A machine-learned model estimated all of the following values to approximate the stated functional; they are not calculations or measurements. Some random noise has been added.

This section concerns an interface holding O impurities at 7.1e14 cm⁻² between Ir(001) and ZrO2-ended BaZrO3(001) (cubic perovskite structure) (remark: not checked against measurements), whose work of separation (relaxed separated slabs minus the joined interface, per unit area, with the impurity on its preferred side) in surrogate r2SCAN is 0.8 J/m².
With exchange and correlation described by surrogate r2SCAN, the minimum segregation energy (interface minus semiconductor interior, at the most favourable site) for one Ge atom in place of a host Si atom at the WB/Si(001) interface (remark: an idealized interface) is -0.1 eV.
The surrogate HSE06 binding energy (energy released when two neutral defects form a neutral pair) for a single Si vacancy in the first coordination shell of P occupying one Zr site in zircon, ZrSiO4 is 7.0 eV.
The interface segregation energy obtained with surrogate r2SCAN for Sr (fcc) on Si(110) with a single Mn interstitial at the interface (remark: an idealized interface) is about -1.83 eV.
Next is one As atom in place of a host O atom immediately neighbouring the P_Sc substitutional defect in bixbyite Sc2O3, where surrogate HSE06 puts the pair binding energy (energy of the isolated neutral defects minus that of the neutral pair) at 4.46 eV.
